Neural-network predictions

LuMoO4Br (P-1), at 300 K | ML-r2SCAN | κ_lat (grain size 100 nm): 1.3 W/m·K
amorphous Ga88Zr12 oxide | ML-r²SCAN+rVV10 (remark: a learned potential made the glass) | average coordination number of the cations: 4.8
trigonal Cu3 Rb1 S1 Se1 (P3m1, trigonal) | ML-r²SCAN+rVV10 shifted to the HSE06 gap | estimated excess of the optical onset over the energy gap: 0.21 eV
rhombohedral silver aluminium oxide (R-3m, rhombohedral) | ML-r²SCAN shifted to the HSE06 gap | refractive index for 589 nm light polarised parallel to the c-axis: 2.2
orthorhombic Ba2 Co1 Ir2 (Immm, orthorhombic) | ML-r2SCAN | formation energy E_f calculated with spin–orbit coupling (SOC): -0.1 eV atom⁻¹
tetragonal In1 N2 Y1 (P4mm, tetragonal) | ML-r2SCAN | vib. free energy (50 K): 56 meV/atom
rhombohedral Cu1 Pd1 Sc1 Sr1 (R3m, rhombohedral) | ML-r2SCAN | g(EF): 0.64 per eV per atom
cubic Ca1 Ga4 La1 (F-43m, cubic) | ML-r2SCAN | cohesive energy with SOC: 3.4 eV atom⁻¹